Rb3RhO4 (C2/m) was studied in ML-r2SCAN, where its effective mass of electrons equals 17.7 m_e.

La2Pd2O7 (Fd-3m) was studied in ML-r2SCAN, where its effective mass of electrons equals 1.06 m_e.

Within ML-r²SCAN+U, triclinic Mn₃(SeO₃)₃·H₂O (P1̄, No. 2) is found to have an effective mass of electrons of 3.6 m_e.

K4Tl2S5 (P-1) was studied in ML-r²SCAN+rVV10, where its effective mass of electrons equals 0.47 m_e.

monoclinic GaHPo (Cm, No. 8) was studied in ML-r²SCAN+rVV10, where its effective mass of electrons equals 0.199 m_e.

Within ML-r²SCAN+rVV10, orthorhombic HgGe₂Cl₆ (Pnma, No. 62) is found to have an effective mass of electrons of 1.02 m_e.

NaInCl2 (R-3m) was studied in ML-r²SCAN+rVV10, where its effective mass of electrons equals 0.50 m_e.

Within ML-r2SCAN, rhombohedral V₉Cr₆Ge₂P₃O₄₈ (R3, No. 146) is found to have an effective mass of electrons of 14.1 m_e.

Within ML-r2SCAN, orthorhombic CaNdAl₃O₇ (Cmm2, No. 35) is found to have an effective mass of electrons of 0.48 m_e.

tetragonal SrGa₂Cl₈ (I4₁/acd, No. 142) was studied in ML-r²SCAN+rVV10, where its effective mass of electrons equals 0.57 m_e.

Within ML-r2SCAN, rhombohedral SrSb(RuO₃)₂ (R3̄, No. 148) is found to have an effective mass of electrons of 12.0 m_e.

monoclinic PdS₂ (P2₁/c, No. 14) was studied in ML-r²SCAN+rVV10, where its effective mass of electrons equals 0.61 m_e.

orthorhombic Mg₁₄ZnNiO₁₆ (Pmmm, No. 47) was studied in ML-r²SCAN+U, where its effective mass of electrons equals 11.2 m_e.

trigonal SrGe₄O₉ (P321, No. 150) was studied in ML-r²SCAN, without spin-orbit coupling, over all directions, where its effective mass of electrons equals 0.38 m_e.

Within ML-r²SCAN+U, LiInV2O7 (P321) is found to have an effective mass of electrons of 4.6 m_e.

Within ML-r²SCAN+rVV10, tetragonal SrPb₄Se₅ (I4/mmm, No. 139) is found to have an effective mass of electrons of 0.192 m_e.